MnHf<sub>6</sub>O<sub>3</sub> (P2<sub>1</sub>/m, monoclinic) / ML-r²SCAN / bulk modulus 160 GPa
Ca<sub>2</sub>Y<sub>2</sub>Pd<sub>3</sub> (C2/m, monoclinic) / ML-r²SCAN / bulk modulus 55 GPa
WBe<sub>2</sub> (P6<sub>3</sub>/mmc, hexagonal) / ML-PBEsol / bulk modulus 230 GPa
Sr<sub>6</sub>Sb<sub>2</sub>PS (P2<sub>1</sub>/c, monoclinic) / ML-r²SCAN+rVV10 / bulk modulus 34.5 GPa